Rough figures, taken from calculations and perturbed at random

Q: What does approximate HSE06 give for the Na-C pair (Na_i–C_O) in quartz (O2Si) (space group P3_221) (remark: C_O–Na_i(+3) may not be converged; the host may rearrange around C_O–Na_i(+3))?
A: The E_bind (C_O^{••} + Na_i^{•} → (C_O-Na_i)^{•••}, isolated defects minus complex) is -1.49 eV.

Q: What does approximate HSE06 give for Ba on Hf's site next to F on O's site in monoclinic HfO2 (space group P21/c)?
A: The E_bind (Ba_Hf′′ + F_O′ → (Ba_Hf-F_O)′′′, isolated defects minus complex) is 0.64 eV.

Q: What does approximate HSE06 give for Be on Si's site next to Ge on Si's site in 4H-SiC (space group P63mc) (remark: Be_Si–Ge_Si(+1) may not be converged; at or just beyond a band edge in HSE06)?
A: The (+/0) donor level above the valence band is -0.17 eV.

Task: estimate the approximate HSE06 result for the Ga-Ca pair (Ga_Zr–Ca_Zr) in m-O2Zr.
Answer: E_bind (EF at the CBM, isolated defects minus complex) -0.27 eV

Q: What does approximate HSE06 give for the Ge-Be pair (Ge_Ga–Be_Ga) in monoclinic Ga2O3?
A: The (+/0) donor level above the valence band is 1.49 eV.